Wherever a method is named below, the value is a machine-learned estimate of what it would give, not a calculation or measurement. Some random noise has been added.

The interstitial-to-cluster binding energy that ML-HSE06 assigns to the defect in germanium made by adding one Hf atom in an interstitial position to a monovacancy with three In substituted in its first shell (remark: all defects neutral) is 1.7 eV.
The entry for a single Re atom replacing Sc in the first coordination shell of substitutional Ca on the Sc site in bixbyite Sc2O3 records the ML-HSE06 neutral binding energy (referenced to the two isolated neutral defects, positive if pairing is favoured) as about 1.23 eV.
In the ML-r2SCAN description of ZrW2 on Si(001) with a substitutional C atom at the interface (remark: an idealized interface), the best-site segregation energy (interface minus semiconductor interior) is about -1.1 eV.
Density functional theory with ML-r2SCAN+rVV10 puts the relaxed adhesion energy (work per area to split the interface, minimized over which surface keeps the impurity) for a film of Ag(001) on WSi2(001) (molybdenum disilicide structure) with F at an areal density of 10.8 nm^-2 at the interface (remark: this method has passed no lab check, and failed one on pairs that react) at 0.7 J/m².
The relaxed work of separation (impurity left on the energetically preferred surface) that ML-r2SCAN+rVV10 assigns to the W(110)-on-rock salt-type NbC(110) interface carrying 1.2e15 atoms/cm² of F (remark: this method has passed no lab check, and failed one on pairs that react) is about 1.7 J/m2.
The binding energy of the added interstitial for interstitial S bound to a vacancy with one Te on neighbouring lattice sites in Ge (remark: all defects neutral), according to ML-HSE06, is about 2.9 eV.
The total neutral-cluster binding energy for the vacancy-centred CB3V cluster in Ge (Fd-3m), according to ML-HSE06, is 0.43 eV.
Turning to an interface holding 4.2 atoms of S per square nanometre between TiN(001) and AlF3(01-12) (rhombohedral trifluoride structure) (remark: this method failed a lab check: a work of adhesion's change between two substrates), the ML-r2SCAN+rVV10 relaxed film-substrate work of separation amounts to 0.32 J/m2.
For a system consisting of a pair of adjacent defects in SiGe comprising the Ba-on-Ge substitution and Pt substituting for Ge, the ML-HSE06 association energy (energy released on pairing, with all species neutral) is about 0.8 eV.
The ML-r2SCAN number for the relaxed film-substrate work of separation of Bi(0001) in contact with WO3(-101) (monoclinic tungsten trioxide structure) across an interface containing an amount of S equivalent to 2.67 ML (remark: not checked against measurements) is 0.02 J/m².
In the case of a single vanadium atom replacing Ge paired with the Ni-on-Si substitution at nearest-neighbour distance in SiGe (remark: all defects neutral), the binding energy from ML-HSE06 is about 2.1 eV.
For the Hf_i defect in the first coordination shell of Bi on the O sublattice in MgO (Fm-3m), we find the ML-HSE06 binding energy (energy released when two neutral defects form a neutral pair) to be 6.3 eV.
